Neural-network predictions for known or invented materials (not calculations).

* amorphous Hf1O1.45N0.36 on monolayer MoSe2: ML-r2SCAN with hybrid band edges (remark: a learned potential made the glass; this method failed a lab check) conduction-band offset ΔE_c (insulator relative to the semiconductor) 1.70 eV
* Si3Ge–a-Si0.7Zr0.3O2 interface: ML-r2SCAN with hybrid band edges (remark: a learned potential made the glass; this method failed a lab check) conduction-band offset ΔE_c (insulator relative to the semiconductor) 2.60 eV
* amorphous Si0.8Dy0.2O1.9 on 3C-SiC: ML-r2SCAN with hybrid band edges (remark: a learned potential made the glass; this method failed a lab check; 4f levels left out) conduction-band offset ΔE_c (insulator relative to the semiconductor) 3.40 eV
* 1L-WSe2–a-Sc0.7La0.3O1.5 interface: ML-r2SCAN with hybrid band edges (remark: a learned potential made the glass; this method failed a lab check) conduction-band offset ΔE_c (insulator relative to the semiconductor) 2.65 eV
* GaAs–a-B0.8Al0.2O1.5 interface: ML-r2SCAN with hybrid band edges (remark: a learned potential made the glass; this method failed a lab check) conduction-band offset ΔE_c (insulator relative to the semiconductor) 4.07 eV
* Ge–a-Al2Sr2O5 interface: ML-r2SCAN with hybrid band edges (remark: a learned potential made the glass; this method failed a lab check) conduction-band offset ΔE_c (insulator relative to the semiconductor) 2.59 eV
* amorphous N2Mg2O7 on GaN: ML-r2SCAN with hybrid band edges (remark: a learned potential made the glass; this method failed a lab check) conduction-band offset ΔE_c (insulator relative to the semiconductor) 2.31 eV
* amorphous Mg0.6Hf0.4O1.4 on GaN: ML-r2SCAN with hybrid band edges (remark: a learned potential made the glass; this method failed a lab check) conduction-band offset ΔE_c (insulator relative to the semiconductor) 1.58 eV
* 1L-MoS2–a-Be2B2O5 interface: ML-r2SCAN with hybrid band edges (remark: a learned potential made the glass; this method failed a lab check) conduction-band offset ΔE_c (insulator relative to the semiconductor) 3.56 eV
* 1L-MoS2–a-Nb0.8Hf0.2O2.4 interface: ML-r2SCAN with hybrid band edges (remark: a learned potential made the glass; this method failed a lab check) conduction-band offset ΔE_c (insulator relative to the semiconductor) 0.58 eV
* 4H-SiC–a-Ho0.7Al0.3O1.5 interface: ML-r2SCAN with hybrid band edges (remark: a learned potential made the glass; this method failed a lab check; 4f levels left out) conduction-band offset ΔE_c (insulator relative to the semiconductor) 0.39 eV
* GaN–a-Sc0.8N0.2O1.7 interface: ML-r2SCAN with hybrid band edges (remark: a learned potential made the glass; this method failed a lab check) conduction-band offset ΔE_c (insulator relative to the semiconductor) 1.65 eV
* amorphous Mg0.6Nb0.4O1.16N0.29 on monolayer WS2: ML-r2SCAN with hybrid band edges (remark: a learned potential made the glass; this method failed a lab check) conduction-band offset ΔE_c (insulator relative to the semiconductor) 1.38 eV
* amorphous Mg0.6Hf0.4O1.4 on monolayer WSe2: ML-r2SCAN with hybrid band edges (remark: a learned potential made the glass; this method failed a lab check) conduction-band offset ΔE_c (insulator relative to the semiconductor) 2.27 eV
* 4H-SiC–a-Nb0.6Ge0.4S2.3 interface: ML-r2SCAN with hybrid band edges (remark: a learned potential made the glass; this method failed a lab check) conduction-band offset ΔE_c (insulator relative to the semiconductor) 0.62 eV
* InGaP2–a-Zr0.7Al0.3O1.85 interface: ML-r2SCAN with hybrid band edges (remark: a learned potential made the glass; this method failed a lab check) conduction-band offset ΔE_c (insulator relative to the semiconductor) 1.73 eV
* 1L-MoSe2–a-Al0.9Ga0.1O1.5 interface: ML-r2SCAN with hybrid band edges (remark: a learned potential made the glass; this method failed a lab check) conduction-band offset ΔE_c (insulator relative to the semiconductor) 1.40 eV
* GaN–a-Ta0.9Ga0.1O2.4 interface: ML-r2SCAN with hybrid band edges (remark: a learned potential made the glass; this method failed a lab check) conduction-band offset ΔE_c (insulator relative to the semiconductor) 1.31 eV
* 4H-SiC–a-SiO1.45N0.36 interface: ML-r2SCAN with hybrid band edges (remark: a learned potential made the glass; this method failed a lab check) conduction-band offset ΔE_c (insulator relative to the semiconductor) 2.70 eV
* amorphous Mg0.8Y0.2O1.1 on Ge: ML-r2SCAN with hybrid band edges (remark: a learned potential made the glass; this method failed a lab check) conduction-band offset ΔE_c (insulator relative to the semiconductor) 2.39 eV
* amorphous AlN on Si: ML-r2SCAN with hybrid band edges (remark: a learned potential made the glass; this method failed a lab check) conduction-band offset ΔE_c (insulator relative to the semiconductor) 0.88 eV
* 4H-SiC–a-LaO1.29P0.14 interface: ML-r2SCAN with hybrid band edges (remark: a learned potential made the glass; this method failed a lab check) conduction-band offset ΔE_c (insulator relative to the semiconductor) 0.14 eV
* GaN–a-Hf0.8Y0.2O1.9 interface: ML-r2SCAN with hybrid band edges (remark: a learned potential made the glass; this method failed a lab check) conduction-band offset ΔE_c (insulator relative to the semiconductor) 1.81 eV
* Ge–a-Y0.8Si0.2O1.6 interface: ML-r2SCAN with hybrid band edges (remark: a learned potential made the glass; this method failed a lab check) conduction-band offset ΔE_c (insulator relative to the semiconductor) 2.91 eV